ordered Cd₀.₇₅Mg₀.₂₅Se in I4̄2m
functional: ML-r²SCAN+rVV10 and r²SCAN
electron-polaron mass m_pol: 0.145 mₑ

GaSi₂Sb in Pm
functional: ML-r²SCAN+rVV10
crystal density: 4.23 g/cm3

Co₂Ga₃Sc₂ in Cmmm
functional: ML-r²SCAN
transverse sound velocity: 2.90 km s⁻¹

Zr₂NiSc₅ in Pbam
functional: ML-r²SCAN
Fermi-level density of states: 1.08 per eV per atom